Neither calculated nor measured, every value below is a machine-learned model's estimate of what the named method would find. Some random noise has been added.

When one Nb atom in an interstitial position at the VSi2 (CrSi2 type)/Ge(001) interface (remark: an idealized interface) is treated with ML-predicted r2SCAN, the segregation energy per atom (most stable interface position minus a position inside the semiconductor) is about -3.76 eV.
With ML-predicted r2SCAN, the segregation energy (negative when the best interface site is more stable than a site inside the semiconductor) for interstitial Ag at the interface between VGe2 and Si(111) (remark: an idealized interface) is -2.0 eV.
The entry for Mg occupying one Si site at the interface that Si(001) forms with amorphous Al2Mg2O5 (remark: an idealized interface; a learned potential made the glass) records the ML-predicted r2SCAN segregation energy (energy change on moving the dopant from inside the semiconductor to its most stable interface site) as -1.6 eV.
Within ML-predicted r2SCAN, the segregation energy (minimum dopant energy over interface sites minus its energy within the semiconductor) for an extra Al atom between lattice sites at the boundary between Si(111) and a film of Rh (remark: an idealized interface) comes to about -2.9 eV.
